Task: estimate the ML-GW (G0W0@r2SCAN) result for AlCu2O4Sm in #82 (remark: 4f levels left out).
Answer: predicted minimum direct band gap with spin-orbit coupling 2.2 eV

Task: estimate the ML-r2SCAN shifted to the HSE06 gap result for CaF10Na2NiSn in #14.
Answer: Abbe number V_d 85